Values estimated by a neural network (not first-principles results).

Task: estimate the ML-DFT (PBEsol) result for a B3MgTi(116) slab (No. 123).
Answer: work function Φ 4.10 eV

Task: estimate the ML-r2SCAN meta-GGA result for an AuCuInRh3Sr2(111) slab (No. 123).
Answer: work function Φ 3.29 eV

Task: estimate the ML-r2SCAN meta-GGA result for the (01-12) surface of Ta3W5 (R-3m).
Answer: work function Φ 4.26 eV

Q: What does ML-r2SCAN meta-GGA give for a Mg4Pd2Th(310) slab (No. 136)?
A: The work function Φ is 3.56 eV.

Task: estimate the ML-r2SCAN meta-GGA result for the (11-1) surface of PtAu7Zn4 (P-1).
Answer: work function Φ 4.85 eV

Q: What does ML-r2SCAN meta-GGA give for a Pt3TaTi2(011) slab (No. 47)?
A: The work function Φ is 4.37 eV.

Q: What does ML-DFT (PBEsol) give for a MgNSc(20-21) slab (No. 156)?
A: The work function Φ is 3.18 eV.

Q: What does ML-r2SCAN meta-GGA give for the (11-20) surface of Er2Cd3Cu9Mo6 (P-62m)?
A: The work function Φ is 4.10 eV.

Task: estimate the ML-r2SCAN+rVV10 result for an AsHf(111) slab (No. 225).
Answer: work function Φ 4.70 eV

Task: estimate the ML-r2SCAN meta-GGA result for a HfReTa(031) slab (No. 74).
Answer: work function Φ 3.80 eV

Q: What does ML-DFT (PBEsol) give for a BDy3Pb(310) slab (No. 221)?
A: The work function Φ is 3.15 eV.

Q: What does ML-DFT (PBEsol) give for an Al6Ga2U3Zr(130) slab (No. 63)?
A: The work function Φ is 3.82 eV.